# Predictions of a model fitted to DFT for materials that may not exist

When the junction between GaAs and GaAs$_{0.5625}$P$_{0.4375}$, (110) orientation, at the in-plane lattice constant of AlAs$_{0.4375}$P$_{0.5625}$ is calculated with ML-HSE06 + spin-orbit coupling (remark: this method failed a lab check), the CBM of GaAs$_{0.5625}$P$_{0.4375}$ relative to GaAs is 0.20 eV.
When V(110) on LaAlO3(10−10) (rhombohedral perovskite structure) is calculated with ML-r2SCAN+rVV10 (remark: this method failed a lab check), the ideal work of separation is 2.11 J m-2.
When RbSr$_{2}$O$_{3}$ [#15] is calculated with ML-r2SCAN, the bulk modulus B$_{0}$ is 57 GPa.
We ran ML-r2SCAN+rVV10 with HSE06 band edges on monolayer MoS2 on ZrC(100) (remark: this method failed a lab check) and found that its n-SBH is 0.17 eV.
We ran ML-r2SCAN on Au$_{6}$IrAg$_{15}$Cu$_{3}$Cd$_{12}$ [#1] and found that its formation energy is -0.06 eV atom⁻¹.
When a dilute Ag solute in Pt [Fm-3m] is calculated with ML-r2SCAN, the impurity solution energy relative to its pure element is 0.06 eV.
We ran ML-r2SCAN+rVV10 on amorphous Nb-Hf-O (cation ratio Nb:Hf = 89:11) (remark: a learned potential made the glass) and found that its elastic modulus is 70 GPa.
When Ti3Cr5N8 [R-3m] is calculated with ML-r2SCAN, the resistivity ρ at 300 K is 48 micro-ohm cm.
We ran ML-r2SCAN on the (331) surface of Ta4GaIr6Pd2 [Fm-3m] and found that its E$_{vac}$ − E$_{F}$ is 4.65 eV.
When PbAl$_{8}$Mg$_{3}$O$_{16}$ [#2] is calculated with ML-r2SCAN, the electronic dielectric constant is 3.35.
When ZnCo$_{3}$GdSi(11$\bar{2}$2) surface [#191] is calculated with ML-r2SCAN, the E$_{vac}$ − E$_{F}$ is 3.97 eV.
We ran ML-r2SCAN on Sn$_{2}$Sc$_{4}$N [#139] and found that its G-modulus is 48.0 GPa.
We ran ML-r2SCAN on GeP$_{2}$(001) surface [#113] and found that its ionisation energy is 5.81 eV.
We ran ML-r2SCAN+rVV10 on Sc$_{2}$AuAgO$_{4}$(12$\bar{1}$) surface [#13] and found that its E$_{surf}$ is 1.11 J m-2.
We ran ML-r2SCAN on Nb$_{2}$Ta$_{3}$La$_{5}$O$_{20}$(20$\bar{1}$) surface [#8] and found that its ionisation energy is 6.57 eV.
We ran ML-r2SCAN on a TiSb$_{2}$/Si(001) stack and found that its interfacial energy γ is 1.06 J m-2.
We ran ML-r2SCANh on SnCu$_{2}$SiS$_{4}$ [#152] (remark: without LO-TO splitting) and found that its maximum zone-center phonon frequency (no LO-TO splitting) is 529 cm-1.
We ran ML-r2SCAN on Cu$_{2}$Nd$_{14}$P$_{6}$Se$_{7}$ [#47] and found that its formation energy is -1.81 eV atom⁻¹.
We ran ML-HSE06 on W$_{3}$S$_{2}$Se$_{4}$ [#187] and found that its electronic dielectric constant is 10.6.
When Ba$_{4}$Si$_{2}$Te$_{5}$Se$_{2}$S [#1] is calculated with ML-HSE06, the estimated band gap E$_{g}$ is 2.26 eV.
We ran an ML model of the study of adsorption in HSE06 (starting from r2SCAN+rVV10's structures) on ScBiCl$_{6}$(0001) surface [#163] and found that its hybrid-DFT (HSE06) adsorption energy for *H is 1.53 eV.
When Pb$_{2}$KIO$_{6}$ [#14] is calculated with ML-HSE06, the electronic dielectric constant is 4.01.
When ZrNCl monolayer supported on Pd(110) is calculated with ML-r2SCAN+rVV10 with HSE06 band edges (remark: this method failed a lab check), the n-SBH is 0.14 eV.
When C$_{10}$H$_{5}$ClO$_{3}$ [#1] is calculated with ML-r2SCAN+rVV10, the electron effective mass is 5.5 m0.